Output of a DFT surrogate for possibly hypothetical materials (not simulated directly)

[ML-r2SCAN with HSE06's shift] a-Si0.38B0.31Al0.22P0.09O1.78 (remark: a learned potential made the glass; this method failed a lab check): predicted Tauc optical gap = 7.38 eV
[ML-r2SCAN with HSE06's shift] a-Se0.52Ag0.48 (remark: a learned potential made the glass; this method failed a lab check): predicted Tauc optical gap = 0.92 eV
[ML-r2SCAN with HSE06's shift] Bi0.51Ti0.35Hf0.14Ox glass (remark: a learned potential made the glass; this method failed a lab check): predicted Tauc optical gap = 3.63 eV
[ML-r2SCAN with HSE06's shift] a-Te0.57Si0.29Se0.14 (remark: a learned potential made the glass; this method failed a lab check): predicted Tauc optical gap = 1.19 eV
[ML-r2SCAN with HSE06's shift] a-Te0.44Se0.22As0.19Sb0.15 (remark: a learned potential made the glass; this method failed a lab check): predicted Tauc optical gap = 0.83 eV
[ML-r2SCAN with HSE06's shift] a-Se0.48Ge0.39Sb0.13 (remark: a learned potential made the glass; this method failed a lab check): predicted Tauc optical gap = 0.78 eV
[ML-r2SCAN with HSE06's shift] a-Ge0.58S0.42 (remark: a learned potential made the glass; this method failed a lab check): predicted Tauc optical gap = 0.64 eV
[ML-r2SCAN with HSE06's shift] a-Hf0.65Al0.26Nb0.09O1.92 (remark: a learned potential made the glass; this method failed a lab check): predicted Tauc optical gap = 4.51 eV
[ML-r2SCAN with HSE06's shift] amorphous yttrium strontium oxynitride (Y0.89Sr0.11O0.606N0.559) (remark: a learned potential made the glass; this method failed a lab check): predicted Tauc optical gap = 2.82 eV
[ML-r2SCAN with HSE06's shift] amorphous Zr46Hf28Al26 oxide (remark: a learned potential made the glass; this method failed a lab check): predicted Tauc optical gap = 5.30 eV
[ML-r2SCAN with HSE06's shift] a-Ta0.49Al0.23Zr0.23Ba0.05O2.08 (remark: a learned potential made the glass; this method failed a lab check): predicted Tauc optical gap = 4.87 eV
[ML-r2SCAN with HSE06's shift] amorphous Hf69Al31 oxynitride with 49% N (remark: a learned potential made the glass; this method failed a lab check): predicted Tauc optical gap = 3.47 eV
[ML-r2SCAN with HSE06's shift] amorphous Ta50Sr50 oxide (remark: a learned potential made the glass; this method failed a lab check): predicted Tauc optical gap = 5.20 eV
[ML-r2SCAN with HSE06's shift] a-Mg0.55Si0.24Al0.21O1.34 (remark: a learned potential made the glass; this method failed a lab check): predicted Tauc optical gap = 5.27 eV
[ML-r2SCAN with HSE06's shift] a-Al0.52B0.25Te0.13Ge0.1O1.61 (remark: a learned potential made the glass; this method failed a lab check): predicted Tauc optical gap = 4.68 eV
[ML-r2SCAN with HSE06's shift] amorphous Si71Te21Ge8 oxide (remark: a learned potential made the glass; this method failed a lab check): predicted Tauc optical gap = 4.44 eV
[ML-r2SCAN with HSE06's shift] a-Te0.77Ge0.14As0.09 (remark: a learned potential made the glass; this method failed a lab check): predicted Tauc optical gap = 0.62 eV
[ML-r2SCAN with HSE06's shift] a-Mg0.47Te0.31Se0.22 (remark: a learned potential made the glass; this method failed a lab check): predicted Tauc optical gap = 2.43 eV
[ML-r2SCAN with HSE06's shift] a-Se0.55Hf0.3Sn0.15 (remark: a learned potential made the glass; this method failed a lab check): predicted Tauc optical gap = 1.84 eV
[ML-r2SCAN with HSE06's shift] amorphous W33Hf25La22Ge20 oxide (remark: a learned potential made the glass; this method failed a lab check): predicted Tauc optical gap = 4.40 eV
[ML-r2SCAN with HSE06's shift] amorphous La33Te23Pb23Hf21 oxide (remark: a learned potential made the glass; this method failed a lab check): predicted Tauc optical gap = 3.46 eV
[ML-r2SCAN with HSE06's shift] amorphous Si97Zr3 oxynitride with 95% N (remark: a learned potential made the glass; this method failed a lab check): predicted Tauc optical gap = 3.83 eV
[ML-r2SCAN with HSE06's shift] a-Zr0.55Ti0.34La0.11O1.94 (remark: a learned potential made the glass; this method failed a lab check): predicted Tauc optical gap = 4.40 eV
[ML-r2SCAN with HSE06's shift] amorphous Al oxynitride with 37% N (remark: a learned potential made the glass; this method failed a lab check): predicted Tauc optical gap = 4.35 eV